Surrogate-model predictions for possibly hypothetical materials:

With ML-r²SCAN+rVV10 with HSE06 band edges, we obtain for Al$_{Zn}$ in ZnAs$_{2}$O$_{4}$ (#14) (remark: further charges may be stable) a (0/+) level relative to the valence band maximum of 3.67 eV.
Calculations on the (111) surface of LaZrFe10 (Pmmm) with ML-r2SCAN yield a work function of 3.59 eV.
With ML-r²SCANh, we obtain for GaSbO$_{4}$ (#65) an optical dielectric constant of 3.91.
Calculations on LiB$_{6}$C (107) (#71) with ML-r2SCAN yield a valence band maximum below the vacuum level of 4.35 eV.